# A fitted model's guesses for possibly hypothetical materials (not first-principles results)

Calculations on Cl7 Cs1 Dy2 (Pnma, no. 62) with ML-r2SCAN+rVV10 shifted to the HSE06 gap yield a refractive index at 589 nm (along c) of 1.8.
Calculations on Bi2 Pt1 Sr4 (I-42d, no. 122) with ML-r2SCAN+rVV10 shifted to the HSE06 gap yield a refractive index at 589 nm (along c) of 3.8.
With ML-r2SCAN shifted to the HSE06 gap + SOC, we obtain for RbBiCdTe3 (Cmcm) a refractive index at 589 nm (along c) of 4.0.
Calculations on Ag1 Au1 F6 Zn1 (P-31c, no. 163) with ML-r2SCAN+U shifted to the HSE06 gap yield a refractive index at 589 nm (along c) of 1.6.
Calculations on Ca1 O2 Pt1 (Pmna, no. 53) with ML-r2SCAN shifted to the HSE06 gap yield a refractive index at 589 nm (along c) of 2.6.
With ML-r2SCAN shifted to the HSE06 gap, we obtain for Na9Ir2PdF21 (I4/mmm) a refractive index at 589 nm (along c) of 1.6.
Calculations on Co1 Ga1 N2 (P63mc, no. 186) with ML-r2SCAN shifted to the HSE06 gap yield a refractive index at 589 nm (along c) of 3.4.
Calculations on F2 H8 N2 O6 Si2 (C2/c, no. 15) with ML-r2SCAN+rVV10 shifted to the HSE06 gap yield a refractive index at 589 nm (along c) of 1.5.